Surrogate-model predictions

When HoS (100) [Fm-3m] covered by Ta2Se (001) [P4/nmm] is calculated with ML-predicted r²SCAN+rVV10, the work of separation is 0.82 J/m².
When Co (0001)/ZrO2 (110) (polar orthorhombic hafnia type) is calculated with ML-predicted r²SCAN+rVV10 (remark: this method failed a lab check: a work of adhesion's change between two substrates), the work of separation is 1.71 J/m².
We ran ML-predicted r²SCAN+rVV10 on P63/mmc LiO(10-10) on Pnma Ca2Ge(001) and found that its work of separation is 2.53 J/m².
When Fd-3m LuIr2(100) on F-43m CuI(100) is calculated with ML-predicted r²SCAN+rVV10 (remark: this method failed a lab check: work of separation), the work of separation is 1.59 J/m².
We ran ML-predicted r²SCAN+rVV10 on Y2C3 (100) [I-43d] covered by Ba3SnO (100) [Pm-3m] and found that its work of separation is 1.43 J/m².
When Bi2Ru2O7 (110) [Fd-3m] covered by Bi2Ir2O7 (110) [Fd-3m] is calculated with ML-predicted r²SCAN+rVV10, the work of separation is 3.08 J/m².
We ran ML-predicted r²SCAN+rVV10 on Hf3Te2 (001) [I4/mmm] covered by NiSi (001) [Pnma] and found that its work of separation is 0.67 J/m².
We ran ML-predicted r²SCAN+rVV10 on Ibam Ba2ZnAs2(010) on P21/c HfO2(11-1) and found that its work of separation is 0.7 J/m².